crystal & space group & system & functional & remark & result \\
\hline
orthorhombic BrCr$_{2}$ITe$_{2}$ & Pmm2, No. 25 & - & ML-r2SCAN+rVV10 & - & formation enthalpy -0.6 eV per atom \\
LaF3 & P63/m & F vacancy & ML-r2SCAN with HSE06 band edges & further charges may be stable & (+/0) charge transition level above the VBM 7.2 eV \\
tetragonal FGaO$_{4}$Y$_{2}$ & P4/mmm, No. 123 & - & ML-HSE06 & - & predicted band gap E$_{g}$ 4.5 eV \\
trigonal As$_{2}$Cu$_{2}$Y & P$\bar{3}$m1, No. 164 & - & ML-r2SCAN+rVV10 & - & predicted band gap E$_{g}$ 0.0 eV \\
In$_{x}$Ga$_{1-x}$As (x = 0.125)/Al$_{x}$Ga$_{1-x}$P (x = 0.5) interface, pseudomorphic on GaAs(001) & - & - & ML-HSE06 with spin–orbit coupling & this method failed a lab check & conduction band offset E$_{c}$(Al$_{0.5}$Ga$_{0.5}$P) − E$_{c}$(In$_{0.125}$Ga$_{0.875}$As) 0.0 eV \\
rhombohedral AgCaI$_{3}$ & R$\bar{3}$, No. 148 & - & ML-r2SCAN & - & ε$_{elec}$ from r2SCAN 4.1 \\
tetragonal CaGa$_{6}$Ni & P4/mmm, No. 123 & - & ML-r2SCAN & - & α$_{V}$/3 at 300 K 16 ppm/°C \\
amorphous Ge$_{20}$Te$_{69}$S$_{11}$ (at.%) & - & - & ML-r2SCAN & a learned potential made the glass & low-frequency dielectric constant 25 \\
KTaO3/Ba0.5Ca0.5Zr0.25Hf0.75O3 on SrZr0.75Sn0.25O3(001) & - & - & an ML model of a dielectric-dependent hybrid with spin–orbit coupling & this method failed a lab check & valence band offset E$_{v}$(KTaO$_{3}$) − E$_{v}$(Ba$_{0.5}$Ca$_{0.5}$Zr$_{0.25}$Hf$_{0.75}$O$_{3}$) 0.5 eV \\
tetragonal AlCu$_{2}$HgS$_{4}$ & I$\bar{4}$2m, No. 121 & - & ML-HSE06 & - & predicted band gap E$_{g}$ 0.0 eV \\
Au & Fm-3m & dilute Bi solute & ML-r2SCAN & - & E$_{sol}$ relative to the pure solute element 0.7 eV \\
amorphous SiO$_{2}$/HfO$_{2}$ gate stack with 75% Th–25% Cs oxide dipole layer & - & - & ML-r2SCAN & a learned potential made the glass; this method failed a lab check; the HfO2 is largely crystalline & shift in threshold voltage -0.81 V \\
TiN(001)/SnO$_{2}$(100) (rutile structure) & - & - & ML-r2SCAN+rVV10 with HSE06 band edges & - & electron barrier height -0.7 eV \\
cubic MnORu$_{2}$Ta$_{3}$ & Fd$\bar{3}$m, No. 227 & - & ML-r2SCAN & - & formation enthalpy -0.8 eV per atom \\
amorphous Sb10Si4S86 & - & - & an ML model of a learned potential & - & ρ$_{mass}$ 2.4 g/cm³ \\
K$_{2}$O(111) on top of ZnO(11$\bar{2}$0) & - & - & ML-r2SCAN+rVV10 & this method failed a lab check & W$_{sep}$ 0.8 J m-2 \\
tetragonal CaO$_{4}$SrTi & P4/nmm, No. 129 & (102) face & ML-r2SCAN+rVV10 & - & E$_{surf}$ 1.3 J m-2 \\
tetragonal CaRbTe & P4/nmm, No. 129 & - & ML-HSE06 & - & predicted band gap E$_{g}$ 0.3 eV \\
monoclinic AcBBaS$_{4}$ & P2$_{1}$/m, No. 11 & (001) face, from the bulk band edges & ML-r2SCAN & - & valence band maximum below the vacuum level 3.6 eV \\
a-Ti$_{0.6}$Si$_{0.4}$Te$_{2}$/GaP interface & - & - & ML-r2SCAN with hybrid band edges & a learned potential made the glass; this method failed a lab check & electron tunneling barrier 0.8 eV \\
TiS$_{2}$(0001)/InP(110) heterojunction, lattice match 2 & - & - & ML-r2SCAN+rVV10 with HSE06 band edges & - & valence band offset E$_{v}$(TiS$_{2}$) − E$_{v}$(InP) 0.2 eV \\
monoclinic AlLaS$_{4}$Sr & P2$_{1}$/m, No. 11 & vacancy on the S sublattice ($\mathrm{V_{S}}$), in the growth environment that most promotes this defect & ML-r2SCAN+rVV10 with HSE06 band edges & further charges may be stable & defect formation energy at mid-gap 0.5 eV \\
monoclinic N$_{20}$Ti$_{4}$Y$_{25}$ & C2/m, No. 12 & - & ML-r2SCAN & - & α$_{V}$/3 at 300 K 7 ppm/°C \\
Tl2BiTe3Pb & P-1 & - & ML-HSE06+D3 & - & clamped-ion dielectric permittivity ε(∞) 20 \\
cubic Ge$_{4}$Mn$_{3}$Ni$_{24}$Sb & Pm$\bar{3}$m, No. 221 & - & ML-r2SCAN & - & shear modulus μ 93 GPa \\
TiSi$_{2}$(021) [Cmcm] on top of BiOF(001) & - & - & ML-r2SCAN+rVV10 & this method failed a lab check & W$_{sep}$ 0.6 J m-2 \\
Ag$_{2}$IF(H$_{2}$O) homobilayer & - & - & ML-r2SCAN+rVV10 & this method failed a lab check & work of separation W$_{sep}$ 0.57 J m-2 \\
CaSn2O3 & Pnma & - & ML-HSE06+D3 & - & predicted band gap E$_{g}$ 2.0 eV \\
KNiF$_{3}$(110)/NiFe$_{2}$O$_{4}$(100) [spinel (110)] heterojunction & - & - & ML-r2SCAN+rVV10 with HSE06 band edges & - & valence band offset E$_{v}$(KNiF$_{3}$) − E$_{v}$(NiFe$_{2}$O$_{4}$) -2.4 eV \\
Na(110) on top of LaMg$_{3}$(110) & - & - & ML-r2SCAN+rVV10 & this method failed a lab check & W$_{sep}$ 0.9 J m-2 \\
Zr$_{2}$Pd–AlGaN$_{2}$(10$\bar{1}$0) interface & - & - & ML-r2SCAN with HSE06 band edges & this method failed a lab check & electron barrier height 1.5 eV \\
trigonal Ga$_{2}$Mg$_{3}$P$_{14}$Si$_{18}$Zn$_{3}$ & P3, No. 143 & vacancy on the P sublattice ($\mathrm{V_{P}}$) & ML-DD-RSH-CAM & further charges may be stable & (0/-) charge transition level above the VBM 0.7 eV \\